Estimated by a model fitted to DFT

1. wurtzite AlN, (Hᵢ–Na(Al)) defect complex: surrogate HSE06 hybrid DFT pairing energy for Na(Al) (q = -1) + Hᵢ (q = +1) -> (Na(Al)–Hᵢ) (q = 0) (positive means attraction) 1.9 eV
2. alpha-Al₂O₃ (R3̄c), (Mo(Al)–Be(Al)) defect complex: ML-HSE06 hybrid DFT pairing energy for Fermi energy at the valence band edge (positive means attraction) -0.61 eV
3. B4 ZnO, (Vac(O)–C(Zn)) defect complex: ML-estimated HSE06 hybrid DFT pairing energy for Fermi energy at the conduction band edge (positive means attraction) 0.91 eV
4. bromellite (BeO), (Beᵢ–Fe(Be)) defect complex: surrogate HSE06 hybrid DFT pairing energy for Fe(Be) (q = -1) + Beᵢ (q = -2) -> (Fe(Be)–Beᵢ) (q = -3) (positive means attraction) 1.37 eV
5. A-La₂O₃, (Si(La)–As(O)) defect complex: ML-predicted HSE06 hybrid DFT pairing energy for As(O) (q = +3) + Si(La) (q = +1) -> (As(O)–Si(La)) (q = +4) (positive means attraction) 1.45 eV
6. h-BN (P63/mmc), C on B's site next to Cd on B's site: ML-estimated HSE06 hybrid DFT pairing energy for C(B) (q = +1) + Cd(B) (q = 0) -> (C(B)–Cd(B)) (q = +1) (positive means attraction) 0.95 eV
7. CuAu-type In₀.₅Ga₀.₅As, (Te(As)–Cl(As)) defect complex, an ordered alloy: ML-HSE06 hybrid DFT pairing energy for Fermi energy at mid-gap (positive means attraction) -0.37 eV
8. cubic diamond (C), (O(C)–Au(C)) defect complex: estimated HSE06 hybrid DFT pairing energy for Fermi energy at mid-gap (positive means attraction) 5.06 eV
9. Si-I, (Mnᵢ–Crᵢ) defect complex: ML-predicted HSE06 hybrid DFT pairing energy for Crᵢ (q = +1) + Mnᵢ (q = +1) -> (Crᵢ–Mnᵢ) (q = +2) (positive means attraction) 0.35 eV
10. monoclinic HfO2 (P21/c), Li on Hf's site next to Lu on Hf's site: estimated HSE06 hybrid DFT pairing energy for Li(Hf) (q = -3) + Lu(Hf) (q = -1) -> (Li(Hf)–Lu(Hf)) (q = -4) (positive means attraction) -0.5 eV
11. ZnGaInO₄ (P2/m), (Mnᵢ–Al(Zn)) defect complex, an ordered alloy: ML-estimated HSE06 hybrid DFT pairing energy for Al(Zn) (q = +1) + Mnᵢ (q = +2) -> (Al(Zn)–Mnᵢ) (q = +3) (positive means attraction) -0.86 eV
12. 2H-WS₂, (Liᵢ–Ca(W)) defect complex: estimated HSE06 hybrid DFT pairing energy for Fermi energy at the valence band edge (positive means attraction) 0.51 eV
13. diamond-cubic Ge, (Niᵢ–Bi(Ge)) defect complex: estimated HSE06 hybrid DFT pairing energy for Bi(Ge) (q = +1) + Niᵢ (q = 0) -> (Bi(Ge)–Niᵢ) (q = +1) (positive means attraction) -0.1 eV
14. m-ZrO₂, (Sn(Zr)–Al(Zr)) defect complex: estimated HSE06 hybrid DFT pairing energy for Al(Zr) (q = -1) + Sn(Zr) (q = -2) -> (Al(Zr)–Sn(Zr)) (q = -3) (positive means attraction) 0.13 eV
15. 2H-WSe₂ (P6₃/mmc), (Cuᵢ–Sr(W)) defect complex: estimated HSE06 hybrid DFT pairing energy for Sr(W) (q = -2) + Cuᵢ (q = +1) -> (Sr(W)–Cuᵢ) (q = -1) (positive means attraction) 1.02 eV
16. wurtzite GaN (P6₃mc), (Nᵢ–Li(Ga)) defect complex: surrogate HSE06 hybrid DFT pairing energy for neutral pair from neutral constituents (positive means attraction) 4.07 eV
17. zincblende InP, (N(P)–Ag(In)) defect complex: estimated HSE06 hybrid DFT pairing energy for Ag(In) (q = 0) + N(P) (q = 0) -> (Ag(In)–N(P)) (q = 0) (positive means attraction) 0.23 eV
18. zircon-type ZrSiO₄, (Mg(Zr)–Ge(Si)) defect complex: surrogate HSE06 hybrid DFT pairing energy for Ge(Si) (q = 0) + Mg(Zr) (q = -1) -> (Ge(Si)–Mg(Zr)) (q = -1) (positive means attraction) 0.23 eV
19. alpha-quartz GeO₂, (Se(O)–Sc(Ge)) defect complex: estimated HSE06 hybrid DFT pairing energy for Fermi energy at the conduction band edge (positive means attraction) 0.1 eV
20. zincblende Si₀.₅Ge₀.₅, (P(Si)–Bi(Ge)) defect complex, an ordered alloy: ML-estimated HSE06 hybrid DFT pairing energy for Bi(Ge) (q = +1) + P(Si) (q = +1) + 2 e⁻ -> (Bi(Ge)–P(Si)) (q = 0) (positive means attraction) 0.5 eV
21. 2H-MoS₂ (P6₃/mmc), (Fᵢ–N(S)) defect complex: ML-HSE06 hybrid DFT pairing energy for N(S) (q = -1) + Fᵢ (q = -1) -> (N(S)–Fᵢ) (q = -2) (positive means attraction) -0.14 eV
22. Si₂N₂O (Cmc2₁), (Naᵢ–O(N)) defect complex: ML-predicted HSE06 hybrid DFT pairing energy for O(N) (q = -1) + Naᵢ (q = -1) -> (O(N)–Naᵢ) (q = -2) (positive means attraction) 2.08 eV
23. rutile TiO₂, (Sn(Ti)–Hf(Ti)) defect complex: surrogate HSE06 hybrid DFT pairing energy for neutral pair from neutral constituents (positive means attraction) -0.12 eV
24. periclase (MgO), (Lu(Mg)–B(Mg)) defect complex: ML-HSE06 hybrid DFT pairing energy for B(Mg) (q = 0) + Lu(Mg) (q = +1) -> (B(Mg)–Lu(Mg)) (q = +1) (positive means attraction) 0.47 eV